Estimated by a model fitted to DFT

tetragonal AlGaAs₂(100) [zincblende (110)] on a spinel Co₃O₄(110) substrate; surrogate r2SCAN+rVV10; work of separation: 2.4 J m⁻²
orthorhombic ScSi(010) on a tetragonal ZnF₂(100) substrate; surrogate r2SCAN+rVV10 (remark: this method failed a lab check: work of separation); work of separation: 1.44 J m⁻²
trigonal Sb₂Te(0001) on a tetragonal MoSi₂(001) substrate; surrogate r2SCAN+rVV10; work of separation: 0.99 J m⁻²
I41md NbP(001) on Fm-3m MnSe(100); surrogate r2SCAN+rVV10 (remark: this method failed a lab check: work of separation); work of separation: 2.24 J m⁻²
orthorhombic InS(101) on a cubic CdS(110) substrate; surrogate r2SCAN+rVV10; work of separation: 0.52 J m⁻²
fcc Rh(111) on a tetragonal CuAl₂(101) substrate; surrogate r2SCAN+rVV10; work of separation: 4.46 J m⁻²
cubic ScAl₃(110) on an orthorhombic CoAsS(010) substrate; surrogate r2SCAN+rVV10 (remark: this method failed a lab check: work of separation); work of separation: 2.16 J m⁻²
cubic K₂O(111) on a cubic AlAs(111)B substrate; surrogate r2SCAN+rVV10; work of separation: 1.68 J m⁻²
Im-3m K(100) on Fm-3m HfN(100); surrogate r2SCAN+rVV10; work of separation: 0.41 J m⁻²
Ag(001) bonded to Li₂O(111); surrogate r2SCAN+rVV10 (remark: this method failed a lab check: a work of adhesion's change between two substrates); work of separation: 0.67 J m⁻²
hexagonal Ru(0001) on a rhombohedral GeSb₂Te₄(0001) substrate; surrogate r2SCAN+rVV10 (remark: this method failed a lab check: work of separation); work of separation: 1.98 J m⁻²
orthorhombic PtO₂(100) on a tetragonal SrHCl(001) substrate; surrogate r2SCAN+rVV10; work of separation: 0.56 J m⁻²
bcc K(110) on a cubic Si(111) substrate; surrogate r2SCAN+rVV10 (remark: this method failed a lab check: work of separation); work of separation: 1.32 J m⁻²
Fm-3m GeTe(111) on R-3 Y6WO12(10-11); surrogate r2SCAN+rVV10; work of separation: 1.17 J m⁻²
tetragonal TiSb₂(112) on a bcc Nb(110) substrate; surrogate r2SCAN+rVV10; work of separation: 3.12 J m⁻²
Pm-3m YZn(110) on Pmmn Cu3Al(100); surrogate r2SCAN+rVV10; work of separation: 2.73 J m⁻²
rock-salt NdSb(100) on an orthorhombic GeAsSe(001) substrate; surrogate r2SCAN+rVV10 (remark: this method failed a lab check: work of separation); work of separation: 0.51 J m⁻²
CuAu(101) bonded to Bi₂O₃(010); surrogate r2SCAN+rVV10 (remark: this method failed a lab check: a work of adhesion's change between two substrates); work of separation: 0.71 J m⁻²
cubic Ca(110) on a cubic MgAg(110) substrate; surrogate r2SCAN+rVV10; work of separation: 1.35 J m⁻²
fcc Au(111) on a cubic HoTl(100) substrate; surrogate r2SCAN+rVV10; work of separation: 3.2 J m⁻²
Cu₃Au(111) bonded to SrMoO₃(110); surrogate r2SCAN+rVV10 (remark: this method has passed no lab check, and failed one on pairs that react); work of separation: 1.42 J m⁻²
Pm-3m VTc(110) on Fm-3m LiI(100); surrogate r2SCAN+rVV10 (remark: this method failed a lab check: work of separation); work of separation: 0.74 J m⁻²
cubic ZrN(100) on a hexagonal Mg(101̄0) substrate; surrogate r2SCAN+rVV10; work of separation: 1.43 J m⁻²
hexagonal Re(0001) on a bcc V(110) substrate; surrogate r2SCAN+rVV10; work of separation: 6.46 J m⁻²